Machine-learning estimates, not calculations

When P4/mbm RbAlF<sub>4</sub>(100) with a F-43m BeTe(110) overlayer is calculated with estimated r2SCAN+rVV10, the work of separation is 0.5 J/m². We ran estimated r2SCAN+rVV10 on P4/nmm TmOI(001) with a P4/nmm BaZrN<sub>2</sub>(001) overlayer and found that its work of separation is 0.41 J/m². We ran estimated r2SCAN+rVV10 on Nb(110) on Ga2O3(11−20) (corundum structure) (remark: this method failed a lab check: a work of adhesion's change between two substrates) and found that its work of separation is 3.35 J/m². We ran estimated r2SCAN+rVV10 on I-42m Ag<sub>2</sub>BaGeS<sub>4</sub>(001) with a R-3c AlF<sub>3</sub>(01-12) overlayer and found that its work of separation is 0.86 J/m². When the Li(110)/lithium niobate-type LiTaO<sub>3</sub>(10−10) interface is calculated with estimated r2SCAN+rVV10 (remark: this method failed a lab check: a work of adhesion's change between two substrates), the work of separation is 1.49 J/m². We ran estimated r2SCAN+rVV10 on P3<sub>1</sub>21 Te(10-10) with an Imm2 Cu<sub>2</sub>GeTe<sub>3</sub>(010) overlayer (remark: this method failed a lab check: work of separation) and found that its work of separation is 0.45 J/m². When P63/mmc V2AlC(0001) on Pm-3m ZrIr3(100) is calculated with estimated r2SCAN+rVV10, the work of separation is 6.36 J/m². When Cmcm La<sub>3</sub>TaO<sub>7</sub>(110) with a Pm-3m TmTl(110) overlayer is calculated with estimated r2SCAN+rVV10 (remark: this method failed a lab check: work of separation), the work of separation is 1.73 J/m². When Ibam Ba<sub>2</sub>ZnAs<sub>2</sub>(010) with a Pm-3m TbZn(110) overlayer is calculated with estimated r2SCAN+rVV10 (remark: this method failed a lab check: work of separation), the work of separation is 1.06 J/m². When P4/mmm MnPt(110) on F-43m HoNiSb(110) is calculated with estimated r2SCAN+rVV10 (remark: this method failed a lab check: work of separation), the work of separation is 2.7 J/m². When the Sr(111)/rock salt-type ZrC(110) interface is calculated with estimated r2SCAN+rVV10 (remark: this method has passed no lab check, and failed one on pairs that react), the work of separation is 2.39 J/m². When Cmm2 V2MoO8(010) on P21/c Bi2O3(10-1) is calculated with estimated r2SCAN+rVV10, the work of separation is 0.42 J/m².